Surrogate-model predictions (not first-principles results)

C9H19ClN2O2Se2Si [Pc] was studied in ML-r2SCAN+rVV10, where its energy offset between the first and second valence bands equals 0.00 eV.
Ni₂Au₄Ba [I4/mcm] was studied in ML-DFT (r2SCAN), where its real part ε1 of the complex permittivity for 633 nm light equals -1.
BiPaMg [P4/nmm] was studied in ML-r2SCAN+rVV10, where its Poisson ratio equals 0.29.
Within ML-DFT (r2SCAN), Ca₈Mg₅Ga₆SiRu₃ [P312] is found to have an elastic stiffness C44 of 31 GPa.